Zn3W2O9 (C2/c), W vacancy by ML-HSE (remark: further charges may be stable) => trap level Et − Ev (0/-) 2.06 eV